Q: What does ML-r2SCAN with HSE06 band edges give for K_Ba in Ba3Ti2O7 (space group I4/mmm, no. 139) (in the growth that favours it most) (remark: further charges may be stable)?
A: The formation energy with Fermi level at valence band top (charge 0) is 1.22 eV.